At the ML-r²SCAN level, Si5Pb4W6SeS18 [No. 122] shows a bulk modulus K of 53 GPa.
According to ML-r2SCAN+D4, La3Bi3MoBr6O9 [P21/m] has a bulk modulus K of 42 GPa.